Rough figures, taken from calculations and perturbed at random.

The approximate r2SCAN+rVV10 result for the ideal work of separation of a film of dimolybdenum carbide (101) on barium zincate (10-10) (remark: this method failed a lab check: work of separation) is 2.65 J/m2.
The ideal work of separation that approximate r2SCAN+rVV10 assigns to a film of palladium sulfide (110) on magnesium stannide (110) is 2.08 J/m2.
System: ruthenium (0001) in contact with Sn-terminated calcium stannate (010) (remark: this method failed a lab check: a work of adhesion's change between two substrates); functional: approximate r2SCAN+rVV10; ideal work of separation: 2.25 J/m2.
In the case of a film of yttrium monoselenide (100) on nickel oxide (100) (remark: this method failed a lab check: work of separation), the ideal work of separation from approximate r2SCAN+rVV10 is about 1.90 J/m2.
The approximate r2SCAN+rVV10 data give the ideal work of separation for a film of ThNi2 (10-11) on tantalum diarsenide (100) as 3.15 J/m2.
With approximate r2SCAN+rVV10, the ideal work of separation for Ga(010) on SiO2(101) (α-cristobalite structure) (remark: this method failed a lab check: a work of adhesion's change between two substrates) is 0.24 J/m2.
Applied to a film of Ir3Ge7 (110) on Si2CN4 (100) (remark: this method failed a lab check: work of separation), approximate r2SCAN+rVV10 gives the ideal work of separation as 1.6 J/m2.
The ideal work of separation for P63/mmc AuSn(0001) on P21/m ZrSe3(001) (remark: this method failed a lab check: work of separation), according to approximate r2SCAN+rVV10, is about 0.76 J/m2.
With approximate r2SCAN+rVV10, the ideal work of separation for a film of InGaN2 (100) [wurtzite (11-20)] on magnesium heptaboride (001) is about 3.9 J/m2.
For a system consisting of a film of nickel germanide (001) on sodium (110), the approximate r2SCAN+rVV10 ideal work of separation is about 1.5 J/m2.
[approximate r2SCAN+rVV10] The ideal work of separation for Pnma Sb2Se3(101) on I4/mmm Ba2ZrO4(001) is 0.1 J/m2.
With approximate r2SCAN+rVV10, the ideal work of separation for silver (001) in contact with lithium phosphate (110) (remark: this method failed a lab check: a work of adhesion's change between two substrates) is 0.9 J/m2.
The short answer is that the approximate r2SCAN+rVV10 ideal work of separation for gold (111) in contact with C-terminated tungsten carbide (0001) is 2.19 J/m2.
